Estimates, from a fitted model

compound | ML-estimated formation enthalpy [eV/at.]
Li2CrS4, -0.9
Eu3Hg2, -0.50
TcLiO$_4$, -1.7
CdMg$_5$Te$_6$, -1.0
Os$_2$Ce, -0.26
TcY22, -0.06
CaO2, -2.3
Re$_4$Zn$_4$Rb$_2$O$_{19}$, -1.8
Pt$_4$Te$_{60}$, -0.03
Zr$_3$Gd$_4$O$_{12}$, -3.8
InAgRb$_2$Cl$_6$, -1.6
Ga$_2$Ta, -0.21
ZnGeO3 (space group R-3), -1.9
PtHo, -1.2
ScSeBr, -1.9
Hf$_{0.4}$Sc$_{0.6}$Mn$_2$, -0.23